compound	symmetry	method	me* along c [m0]
Mo2ScYN6	C2/c	ML-r2SCAN	0.9
MgLiCl3	Cmc21	ML-r²SCAN+rVV10	0.4